Surrogate-model predictions for possibly hypothetical materials

* RuB2/diamond(110): ML-r2SCAN with HSE06 band edges (remark: this method failed a lab check) Schottky barrier to the conduction band 4.54 eV
* KCd4P3 (space group R-3m), (10-14) surface: ML-r2SCAN+rVV10 surface formation energy 0.55 J/m^2
* ZrMn2In2 (space group P4/nmm): ML-r²SCAN shear elastic modulus 33.5 GPa
* a-ZrO2-TiO2-Al2O3-La2O3 (molar ratio 36.9:35.7:17.2:10.2): ML-r2SCAN+rVV10 (remark: a learned potential made the glass) dens. 4.71 g/cm3
* Ta(110)/1L TiS3 contact: ML-r2SCAN+rVV10 with HSE06 band edges (remark: this method failed a lab check) Schottky barrier to the conduction band -0.05 eV
* Ta3PdC (space group Cmcm), (2 0 1) facet: an ML model of the study of adsorption in HSE06 (starting from r2SCAN's structures) ΔE_ads(CO) at the HSE06 level -2.56 eV
* LaNi2B (space group P6_222), (0001) facet: ML-r²SCAN surface formation energy 1.40 J/m^2
* Sr2La2MgMnO8 (space group P4/mmm): ML-HSE estimated energy band gap 2.05 eV